Predictions of a model fitted to DFT for possibly hypothetical materials (not calculations)

Calculations on In₂O₃-SnO₂-WO₃-MgO glass (molar ratio 30.7:41.8:20.9:6.5) with ML-r2SCAN+rVV10 (remark: a learned potential made the glass) yield a density (d) of 6.72 g/cm^3.
Calculations on Cu(110)/1L SnSe with ML-r2SCAN+rVV10 yield an unrelaxed work of adhesion of 1.56 J m⁻².
Calculations on Ba₅Sc₃Al₂₂Sn₉ (No. 123) with ML-r2SCAN yield an intrinsic resistivity at 300 K of 36.9 uOhm cm.
Calculations on NaB₁₂N₁₂(N₃) (No. 123) with ML-r2SCAN+rVV10 yield a G of 66 GPa.
With ML-r2SCAN, we obtain for SbVO(PO₄) (No. 15) a compression modulus of 92 GPa.
Calculations on ZrTiVO₆ (No. 31) with ML-HSE06 yield an estimated energy band gap of 2.62 eV.
Calculations on ordered Cs₂.₅K₁.₅Zn₃Te₄As₅ (No. 164) with ML-r2SCAN+rVV10 (remark: without LO-TO splitting) yield a top zone-centre optical mode of 270 cm^-1.
Calculations on Tm(SeO₃)F (No. 62) with ML-HSE06 (remark: 4f levels left out) yield an estimated energy band gap of 6.16 eV.
Calculations on the (010) face of YIn₇Se₂₀ (No. 8) (from the bulk band edges) with ML-r2SCAN yield an ionization potential of 5.56 eV.
Calculations on the (112) face of TiTc₂C (No. 63) with ML-r2SCAN yield an E_vac − E_F of 4.43 eV.
With ML-r2SCAN, we obtain for amorphous Y67Zn17Ta16 oxide (remark: a learned potential made the glass) a static dielectric constant ε_0 of 19.3.
With ML-r2SCAN+rVV10, we obtain for amorphous B96Si4 at 2.745 g/cm³ (remark: a learned potential made the glass) an elastic modulus of 431 GPa.